Machine-learning estimates, not calculations

compound & symmetry & system & method & result \\
\hline
hexagonal La$_2$O$_3$ & - & complex of an yttrium-on-lanthanum substitution and the chromium interstitial & ML-estimated hybrid DFT (HSE06) & pairing energy for (Y$_{\mathrm{La}}$-Cr$_{\mathrm{i}}$)$^{-1}$ formed from Y$_{\mathrm{La}}^{0}$ + Cr$_{\mathrm{i}}^{-1}$ (positive means attraction) 0.3 eV \\
sapphire (Al$_2$O$_3$) & - & complex of a lithium-on-aluminum substitution and a titanium-on-aluminum substitution & ML-hybrid DFT (HSE06) & pairing energy for (Li$_{\mathrm{Al}}$-Ti$_{\mathrm{Al}}$)$^{-2}$ formed from Li$_{\mathrm{Al}}^{-2}$ + Ti$_{\mathrm{Al}}^{0}$ (positive means attraction) 0.21 eV \\
rutile O$_2$Sn & - & complex of an iron-on-tin substitution and an indium-on-tin substitution & estimated hybrid DFT (HSE06) & pairing energy for E$_F$ at midgap (positive means attraction) 0.19 eV \\
monoclinic HfO$_2$ & P2$_1$/c & complex of a phosphorus-on-hafnium substitution and an yttrium-on-hafnium substitution & estimated hybrid DFT (HSE06) & pairing energy for E$_F$ at midgap (positive means attraction) 0.61 eV \\